Estimates, from a fitted model

For each compound: ML-estimated Debye characteristic temperature [K]; ML-estimated formation energy [eV/atom]; ML-estimated modulus of compression [GPa]
Ir$_{0.7}$Mo$_{0.3}$B$_2$, 510 -0.28 309
Sn0.4Ga0.6Te, 190 -0.40 30.3
W$_{0.7}$Mo$_{0.3}$C$_2$ (P6$_3$/mmc, No. 194), 740 -0.10 365
AsRuTe, 380 -0.41 121
BiRuS, 320 -0.30 117
Zr4CdFe2Ru, 300 -0.29 126
SrSnSe$_4$Ag$_2$, 160 -0.78 36.7
Co$_3$SiC, 490 -0.21 217
Ti$_{0.97}$La$_{0.03}$C$_{0.97}$, 890 -0.9 236
YPd$_2$O$_2$C (I4/mmm, No. 139), 310 -1.6 129
Sr$_2$LiIrS$_6$ (I4/m, No. 87), 250 -1.3 53
NiGe$_{0.04}$Sb$_2$Te$_{0.96}$, 230 -0.22 67
Sr$_8$Mn$_3$Hf$_3$IrO$_{22}$, 450 -3.0 155
MgInNi$_5$, 340 -0.20 142
NbBi2, 200 -0.11 79
Pr$_5$Fe$_2$Au$_6$, 160 -0.58 80
YSi$_7$Ni$_3$, 550 -0.49 142
IrRu3Ge2, 320 -0.20 239
AsAlBr$_6$, 120 -0.9 7.9
Hf$_5$PSn$_3$, 270 -0.79 130
Te$_4$N, 150 0.26 28.7
Ba2Mg2Bi2O, 210 -1.4 42.7
TiP$_{1.5}$S$_{0.5}$, 570 -1.0 131
La$_2$Si$_4$Os$_5$ (Fmmm, No. 69), 320 -0.60 174